{"formula": "P63/mmc Tb(0001) on a P42/nmc HfO2(100) substrate, coincidence cell 2", "xc": "ML-r2SCAN+rVV10", "remark": "this method failed a lab check", "work of separation per unit area [J/m²]": 2.1}
{"formula": "ordered Zn0.8Cd1.2CN2Cl2", "sg": "P-1", "xc": "ML-r2SCAN+rVV10", "hole effective mass m_h* [m_0]": 5}